Predictions of a model fitted to DFT for known or invented materials (not calculations):

sodium lanthanum manganese arsenide (Na2LaMn4As4) [I4/mmm] / ML-r2SCAN / shear modulus μ: 27.6 GPa
SmSbS3 [P21/c], lithium substituting for antimony (Li_{Sb}), in the growth that favours it most / ML-r²SCAN with HSE06 band edges (remark: further charges may be stable) / formation energy (E_F = E_g/2): 0.84 eV
amorphous As18Ge24Al21Te30Se7 / an ML model of a learned potential / specific mass: 4.71 g cm⁻³
Ti8Ga6Te3Mo4 [P4/mmm], (001) face / ML-r2SCAN / work function: 4.43 eV
OsO2 on H-terminated diamond(001) / ML-r2SCAN / interfacial energy: 1.00 J m⁻²
Ti3IrN [Cmcm] / ML-r2SCAN / shear modulus μ: 108 GPa
Hf [P63/mmc], dilute Mn solute / ML-r2SCAN / solution energy relative to the elemental solute: 0.42 eV
OsCoAl5 intermetallic [Pn-3m] / ML-r2SCAN / free-carrier plasma frequency: 3.65 eV
Ni12IrZn3 intermetallic [P4/mmm], Ni_Ir + Ir_Ni antisite pair, charge: 0 / ML-r2SCAN / antisite pair formation energy (nearby sites): -0.24 eV
CsGa3S5 [P2/m], (101) surface / ML-r2SCAN / VBM depth below vacuum: 5.14 eV
Nb3Os/F-terminated diamond(100) contact / ML-r²SCAN with HSE06 band edges (remark: this method failed a lab check) / electron injection barrier: 0.61 eV
lutetium bismuth phosphide (Lu3BiP2) [I-4m2] / ML-r2SCAN / compression modulus: 79 GPa